Surrogate-model predictions

We ran ML-predicted r2SCAN+rVV10 on Pm-3m LaSn3(100) on P63/mmc Os(0001) and found that its W_sep is 3.15 J/m^2.
When orthorhombic perovskite SrRuO3(010)/NiAs-type RhTe(10-10) is calculated with ML-predicted r2SCAN+rVV10, the W_sep is 0.83 J/m^2.
When R-3c PrAlO3(10-14) on R-3c LaAlO3(11-20) is calculated with ML-predicted r2SCAN+rVV10, the W_sep is 3.31 J/m^2.
When α-W(110)/tetragonal Mo3B2(110) is calculated with ML-predicted r2SCAN+rVV10, the W_sep is 6.82 J/m^2.
We ran ML-predicted r2SCAN+rVV10 on R-3m Sb2Te3(0001) on I4/mmm Rb2CaH4(001) and found that its W_sep is 0.18 J/m^2.
When ZrSi2-type HfGe2(010)/orthorhombic Ca2Si(001) is calculated with ML-predicted r2SCAN+rVV10 (remark: this method failed a lab check: work of separation), the W_sep is 1.64 J/m^2.
We ran ML-predicted r2SCAN+rVV10 on trigonal MgI2(0001)/rhombohedral NaBiO3(0001) and found that its W_sep is 0.19 J/m^2.
When cubic Nb3Pt(100)/rhombohedral LaAlO3(11-20) is calculated with ML-predicted r2SCAN+rVV10 (remark: this method failed a lab check: work of separation), the W_sep is 2.08 J/m^2.